# Estimates from a network trained on simulations for known or invented materials (not calculations)

ML-r2SCAN run on Mo2YKO8 [Pbcn, No. 60], (010)-oriented surface finished: surface energy = 0.26 J/m2
ML-r2SCAN run on amorphous ZrO2 covered by CoAg (remark: a learned potential made the glass) finished: unrelaxed W_sep = 0.52 J/m2
an ML model of the study of a defect (r2SCAN+rVV10, against HSE06's band edges) run on zinc blende AlSb, Al on the Sb site (AlSb) (remark: further charges may be stable) finished: formation energy of the defect with the Fermi level at mid-gap, under growth conditions that favour it = 2.02 eV
an ML model of the study of a defect (r2SCAN+rVV10, against HSE06's band edges) run on SnCdAg2Te3S [Cm, No. 8], Ca interstitial (Ca_i) (remark: further charges may be stable) finished: formation energy of the defect with the Fermi level at mid-gap, under growth conditions that favour it = 2.08 eV
ML-r2SCAN run on amorphous SiO2/HfO2 stack with an oxide layer whose cations are 75% tin and 25% phosphorus (remark: a learned potential made the glass; this method failed a lab check; the HfO2 is largely crystalline) finished: threshold-voltage change (ΔV_TH) = -0.159 V
ML-r2SCAN run on AlInNb4C2 [P-6m2, No. 187] finished: intraband plasma energy at the r2SCAN level = 3.87 eV
ML-r2SCAN run on GaSc4N5 [I-4], (120) surface finished: IP = 3.86 eV
ML-r2SCAN run on NbMgTmSrO6 [R3m, No. 160], temperature: 300 K finished: lattice thermal conductivity κ_pure of isotopically pure material = 3.4 W/m-K